Machine-learning estimates, not calculations

Formula & Symmetry & System & Method & Migration energy [eV] \\
\hline
SiC & P63mc & Zr atom at an interstitial site [+2], 4H & ML-predicted r2SCAN & 2.11 \\